YW2 [P63/mmc] by ML-r2SCAN => bare plasma frequency ω$_{pl}$ 4.15 eV
junction between Si$_{1-x}$Ge$_{x}$ (x = 0.5) and GaAs$_{1-x}$Sb$_{x}$ (x = 0.125) on a (001) In$_{0.75}$Al$_{0.25}$As substrate by ML-HSE06 with spin–orbit coupling (remark: this method failed a lab check) => valence band discontinuity ΔE$_{v}$ (positive if higher in Si$_{0.5}$Ge$_{0.5}$) 0.12 eV
triclinic In$_{2}$TiSe$_{5}$ (indium titanium selenide) [P$\bar{1}$] by ML-HSE06 => predicted E$_{gap}$ 0.95 eV
rhombohedral Al$_{4}$C$_{3}$ (aluminum carbide) [R$\bar{3}$m], Si$_{Al}$ by ML-r2SCAN with HSE06 band edges (remark: further charges may be stable) => (+/0) thermodynamic transition level above the valence band edge 2.19 eV
silver samarium sodium selenide AgSm₂NaSe₄ [Cmcm], (011) slab by ML-r2SCAN => specific surface energy 0.49 J/m^2
junction between Hg$_{x}$Zn$_{1-x}$Se (x = 0.5) and In$_{0.0625}$Ga$_{0.9375}$As$_{0.6875}$Sb$_{0.3125}$ on a (110) Si substrate by ML-HSE06 with spin–orbit coupling (remark: this method failed a lab check) => valence band discontinuity ΔE$_{v}$ (positive if higher in Hg$_{0.5}$Zn$_{0.5}$Se) -0.79 eV
rhombohedral CaAg$_{2}$AsP$_{3}$O$_{12}$ [R3m], at 300 K by ML-r2SCAN => isotopically pure lattice thermal conductivity 0.95 W/m-K
orthorhombic Cs$_{2}$Ca$_{2}$NdYF$_{12}$ [Pnma] by ML-r2SCAN0 => formation enthalpy -3.92 eV atom⁻¹
Nb$_{3}$Pt(100)/Ba$_{2}$ZrO$_{4}$(001) by ML-r2SCAN+rVV10 with HSE06 band edges (remark: this method failed a lab check) => n-type barrier height 0.52 eV
rhombohedral Al$_{3}$AsS$_{3}$(0001) surface [R3m] by ML-r2SCAN => ionization energy 6.03 eV
tetragonal Ti-Ni-In compound Ti$_{2}$Ni$_{9}$In [P4/mmm] by ML-r2SCAN => predicted E$_{gap}$ 0.00 eV
Os(0001)/SrF$_{2}$(111) interface by ML-r2SCAN+rVV10 with HSE06 band edges => n-type barrier height 3.80 eV